At the ML-DFT-r2SCAN level, cubic LiRh2Sb (space group Fm-3m) shows an estimated band gap of 0.00 eV.

According to ML-r2SCAN+rVV10, LaTaO4(001) [P2_1/c] on LaAlO3(10-14) [R-3c] (remark: this method failed a lab check) has a work of separation of 1.58 J/m².

According to ML-r2SCAN with HSE06 band edges, Er5Si3 on Si(001), with O segregated at the interface (remark: this method failed a lab check; 4f levels left out) has an electron barrier of 0.19 eV.

According to ML-DFT-r2SCAN, a (10-17)-oriented rhombohedral manganese(IV) oxide surface (space group R-3m) (from the bulk band edges) has an ionization energy of 7.91 eV.

According to an ML model of a learned potential, amorphous S94Ta6 oxynitride with 30% N has a density of 3.37 g/cm³.

At the ML-r2SCAN+rVV10 with HSE06 band edges level, the Sn(100)/1L SnSe2 contact (remark: this method failed a lab check) shows an electron barrier of 0.06 eV.

According to ML-DFT-HSE06, a (010)-oriented monoclinic AgAsHgS4 surface (space group Pc) (from the bulk band edges) has an ionization energy of 6.63 eV.

According to ML-DFT-r2SCAN, a (102)-oriented tetragonal MnSiY surface (space group P4/nmm) has a surface energy of 1.54 J/m2.